# Output of a DFT surrogate for real and hypothetical materials (not first-principles results)

## Li₂Ti₃O₇ [P2₁/m, #11]
ML-HSE06 hybrid DFT results
remark: without LO-TO splitting
highest zone-center phonon frequency: 915 cm⁻¹

## MgTl4Co6B2F24 [P-1]
ML-r2SCAN+rVV10 results
remark: without LO-TO splitting
highest zone-center phonon frequency: 1050 cm⁻¹

## BiNbO₄ [I4₁/a, #88]
ML-r2SCAN meta-GGA results
remark: without LO-TO splitting
highest zone-center phonon frequency: 803 cm⁻¹

## TeO₃ [P2₁2₁2₁, #19]
ML-r2SCAN meta-GGA results
remark: without LO-TO splitting
highest zone-center phonon frequency: 874 cm⁻¹

## BaSrSiO₄ [P3, #143]
ML-r2SCAN meta-GGA results
remark: without LO-TO splitting
highest zone-center phonon frequency: 954 cm⁻¹

## LaCoB₅O₁₀ [P2₁/c, #14]
ML-r2SCAN+U results
remark: without LO-TO splitting
highest zone-center phonon frequency: 1366 cm⁻¹

## Cr₂In₃CuO₁₂ [P3₁, #144]
ML-r2SCAN+U results
remark: without LO-TO splitting
highest zone-center phonon frequency: 959 cm⁻¹

## Dy₂Ge₃BO₉ [P2₁, #4]
ML-r2SCAN meta-GGA results
remark: without LO-TO splitting
highest zone-center phonon frequency: 1235 cm⁻¹

## Ca₂ZnUO₆ [P2₁/c, #14]
ML-r2SCAN meta-GGA results
remark: without LO-TO splitting
highest zone-center phonon frequency: 721 cm⁻¹

## Sr₃B₆O₁₁F₂ [P2₁, #4]
ML-r2SCAN+rVV10 results
remark: without LO-TO splitting
highest zone-center phonon frequency: 1434 cm⁻¹

## Si3Te2SeS3 [P63mc]
ML-r2SCAN+rVV10 results
remark: without LO-TO splitting
highest zone-center phonon frequency: 589 cm⁻¹

## LiBC₆H₃F₅ [P2₁, #4]
ML-r2SCAN+rVV10 results
remark: without LO-TO splitting
highest zone-center phonon frequency: 2772 cm⁻¹

## MgMnTeS [Cm, #8]
ML-r2SCAN meta-GGA results
remark: without LO-TO splitting
highest zone-center phonon frequency: 321 cm⁻¹

## Na4Be3(PO4)3F [P-43n]
ML-r2SCAN meta-GGA results
remark: without LO-TO splitting
highest zone-center phonon frequency: 1175 cm⁻¹

## Co₃Mo₃H₄O₁₂ [C2/c, #15]
ML-r2SCAN+U results
remark: without LO-TO splitting
highest zone-center phonon frequency: 3277 cm⁻¹

## V₄Te₃S₃O₂₂ [P2₁, #4]
ML-r2SCANh results
remark: without LO-TO splitting
highest zone-center phonon frequency: 1250 cm⁻¹